Estimated by a model fitted to DFT

As on the C site adjacent to O on the Si site in 3C-silicon carbide (space group F4̄3m, #216) was studied in surrogate HSE06 hybrid DFT, where its pairing energy (As(C) (q = +1) + O(Si) (q = +1) ⇌ (As(C)-O(Si)) (q = +2), isolated defects minus complex) equals 0.74 eV.
Within ML-predicted HSE06 hybrid DFT, As on the Ga site adjacent to Na on the Ga site in GaN (gallium nitride) is found to have a pairing energy (neutral pair from neutral constituents, isolated defects minus complex) of 5.45 eV.
Within ML-HSE06 hybrid DFT, Ga on the Al site adjacent to Sn on the Al site in AlN (aluminum nitride) is found to have a pairing energy (EF at midgap, isolated defects minus complex) of 0 eV.
Within surrogate HSE06 hybrid DFT, Hf on the Be site adjacent to Cr in an interstitial position in wurtzite beryllium oxide is found to have a pairing energy (Hf(Be) (q = +1) + Crᵢ (q = 0) ⇌ (Hf(Be)-Crᵢ) (q = +1), isolated defects minus complex) of 1.92 eV.